Machine-learning estimates, not calculations

compound, method, remark, ideal work of separation (W_sep) [J/m^2]
Immm RbO(011)/R-3m RbTbSe2(10-14), ML-estimated r2SCAN+rVV10, -, 0.5
P63mc BeO(10-10)/Fm-3m NaCl(100), ML-estimated r2SCAN+rVV10, -, 0.3
Pm-3m BaSnO3(100)/R-3m KHoS2(0001), ML-estimated r2SCAN+rVV10, -, 0.7
Fm-3m InTe(110)/Fm-3m Pd(100), ML-estimated r2SCAN+rVV10, -, 2.4
P4/mmm MnIr(101)/P63/mmc Nb2GaC(0001), ML-estimated r2SCAN+rVV10, -, 5
Pm-3m TbMg(111) on I4/mcm Ir3Si(101), ML-estimated r2SCAN+rVV10, -, 4.1
Pm-3m LiTl(100) on F-43m CuCl(100), ML-estimated r2SCAN+rVV10, this method failed a lab check: work of separation, 1.4
Pmmn TaNi3(010)/P4/mmm NbIr(110), ML-estimated r2SCAN+rVV10, -, 5.1